Machine-learning estimates, not calculations

[ML-predicted HSE06] diamond cubic Si, fluorine in place of one silicon atom paired with platinum substituting for silicon (remark: shallow levels aren't counted): transition level below conduction band (+2/+1) = 0.88 eV
[ML-HSE06] wurtzite GaN, Hf_Ga-F_i pair (remark: shallow levels aren't counted): +2/+1 transition level relative to the CBM (downward) = 2.99 eV
[ML-estimated HSE06] α-Al2O3 [R-3c], Li_Al-Si_Al complex (remark: shallow levels aren't counted): +2/+1 thermodynamic level below the CBM = 7.7 eV
[ML-estimated HSE06] 2H-AlN, complex of W at an Al site and an Y_Al substitution (remark: shallow levels aren't counted): CBM-referenced depth of ε(+2/+1) = 3.14 eV
[estimated HSE06] zinc-blende GaSb, 1NN complex of one K atom in an interstitial position with the Cl-on-Sb substitution (remark: shallow levels aren't counted): charge transition level (+3/+1) below the conduction band minimum = 0.66 eV
[estimated HSE06] polar orthorhombic HfO2, Ta_Hf-W_Hf complex (remark: shallow levels aren't counted): -7/-8 thermodynamic level below the CBM = 0.2 eV
[surrogate HSE06] cubic GaAs, vacancy left by a missing As atom in the first coordination shell of substitutional La on the Ga site (remark: shallow levels aren't counted): transition level below conduction band (+1/-1) = 0.58 eV